All results below come from a machine-learned surrogate that estimates what the named method would give; none is a calculation or measurement. Some random noise has been added.

The surrogate DFT-r2SCAN number for the segregation energy (dopant energy at the best interface site minus that inside the semiconductor) of an interstitial iron atom located at the Ge (001)/ErSi (CrB type) boundary (remark: an idealized interface) is -2.4 eV.
Note that the surrogate DFT-HSE06 binding energy (> 0 is attractive) for neutral pair from neutral constituents for a complex of the vanadium interstitial and the aluminum interstitial in alpha-quartz O₂Si is about 0.7 eV.
Surrogate DFT-r2SCAN interfacial segregation energy for one cobalt atom in an interstitial position located at the Si (001)/PdAs₂ boundary (remark: an idealized interface): about -2.0 eV.
For Al on Ga's site next to interstitial Co in β-Ga2O3 (C2/m), we find the surrogate DFT-HSE06 binding energy (positive if they attract) (between neutral defects) to be 0.44 eV.
Going by surrogate DFT-HSE06, the interstitial-to-cluster binding energy for the defect in diamond-cubic Ge (Fd-3m) made by adding an interstitial lithium atom to the vacancy-centred S3V cluster (remark: all defects neutral) should be 1.9 eV.
